LiICl6 (R-3)    ML-estimated highest phonon frequency    374 cm⁻¹
Mn₂Lu    ML-estimated hardness    5.3 GPa
Sr₀.₁₀₀₄Ca₀.₉₀₃₆Mg₀.₉₈₂Ti₂Mn₀.₀₀₃Fe₀.₀₁₁O₆ (R-3)    ML-estimated thermal conductivity λ    2.37 W/(m K)
OsI₄    ML-estimated ionization potential I_p    4.94 eV